GaZnTiRh (space group F-43m), T = 300 K; ML-r2SCAN; heat-capacity-weighted anharmonic phonon linewidth as a percentage of frequency 2.23
Y3Ga2Fe2Sb3S14 (space group P63), at 300 K; ML-r2SCAN; heat-capacity-weighted anharmonic phonon linewidth as a percentage of frequency 3.96
ZnGeB2O6 (space group R-3), T = 300 K; ML-r2SCAN+U; heat-capacity-weighted anharmonic phonon linewidth as a percentage of frequency 1.29
Al8As7N (space group F-43m), T = 300 K; ML-r2SCAN; heat-capacity-weighted anharmonic phonon linewidth as a percentage of frequency 0.54
CaCd2N2 (space group Fmm2), at 300 K; ML-r2SCAN; heat-capacity-weighted anharmonic phonon linewidth as a percentage of frequency 3.29
Co3Be2O8 (space group P-1), T = 300 K; ML-r2SCAN+U; heat-capacity-weighted anharmonic phonon linewidth as a percentage of frequency 0.57
cesium calcium hydride (space group Pm-3m), T = 300 K; ML-r2SCAN; heat-capacity-weighted anharmonic phonon linewidth as a percentage of frequency 3.61
Al3KS5 (space group P42/mmc), T = 300 K; ML-r2SCAN; heat-capacity-weighted anharmonic phonon linewidth as a percentage of frequency 3.59
double perovskite TaLa2NaO6, T = 300 K; ML-r2SCAN; heat-capacity-weighted anharmonic phonon linewidth as a percentage of frequency 3.69
AlCuF6 (space group R-3), T = 300 K; ML-r2SCAN; heat-capacity-weighted anharmonic phonon linewidth as a percentage of frequency 1.31
Cr3CsS5 (space group C2/m), T = 300 K; ML-r2SCAN; heat-capacity-weighted anharmonic phonon linewidth as a percentage of frequency 0.72
Ca2V2In7OsO20 (space group P21/c), at 300 K; ML-r2SCAN; heat-capacity-weighted anharmonic phonon linewidth as a percentage of frequency 3.79